Estimates for ideal, clean interfaces

compound	functional	remark	work of separation [J/m²]
MgSb2O6(100) on NiF2(100)	ML-r²SCAN+rVV10	-	2.5
Pm-3m ScRh3(110) on P63/mmc Mg(0001)	ML-r²SCAN+rVV10	-	3.3
Ag(111) on BaPdS2(010)	ML-r²SCAN+rVV10	this method failed a lab check: work of separation	0.8
P63/mmc Hf(0001) on C2/m Sr2Ru3O10(10-1)	ML-r²SCAN+rVV10	-	7.6
In(001) on ZrTe3(10-1)	ML-r²SCAN+rVV10	-	0.7
P63/mmc PtSb(10-11) on Pm-3m ThTe(110)	ML-r²SCAN+rVV10	-	2.4
Ba3V2O8(01-12) on Li2PdO2(001)	ML-r²SCAN+rVV10	-	0.8
Bi2Ru2O7(110) on Y2Ti2O7(110)	ML-r²SCAN+rVV10	this method failed a lab check: work of separation	1.9
Ag(110) on Ba2MgWO6(100)	ML-r²SCAN+rVV10	this method failed a lab check: work of separation	1
polar orthorhombic ZrO2(110) on InGaAs2(100) [zincblende (110)]	ML-r²SCAN+rVV10	-	0.8
ScS(100) on Lu2Ti2O7(100)	ML-r²SCAN+rVV10	this method failed a lab check: work of separation	1.4
CoSi2(111) on YNi2(111)	ML-r²SCAN+rVV10	-	3.7
BaMoO3(100) on Ba4As2O(001)	ML-r²SCAN+rVV10	this method failed a lab check: work of separation	1.5
ZrC(100) on Bi2MgO6(110)	ML-r²SCAN+rVV10	this method failed a lab check: work of separation	5.5
TbHg(111) on Mg(0001)	ML-r²SCAN+rVV10	-	1.5
SrMnO3(111) on ZnO(10-10)	ML-r²SCAN+rVV10	-	1.6
Hf5Te4(110) on Pb(100)	ML-r²SCAN+rVV10	-	0.9
V3Ge(100) on YSe(100)	ML-r²SCAN+rVV10	-	1.8
MoP2(010) on Cu2CdSiS4(010)	ML-r²SCAN+rVV10	this method failed a lab check: work of separation	0.4
Al(110) on SrNiF6(11-20)	ML-r²SCAN+rVV10	this method failed a lab check: work of separation	3.7
Fm-3m YSe(100) on Cmcm V2B3(111)	ML-r²SCAN+rVV10	-	2.1
Pb(100) on YZn(100)	ML-r²SCAN+rVV10	-	2.2
AlB2(0001) on hexagonal BN(0001)	ML-r²SCAN+rVV10	this method failed a lab check: work of separation	0.4
Ta2Ni(110) on InP(111)B	ML-r²SCAN+rVV10	this method failed a lab check: work of separation	3.7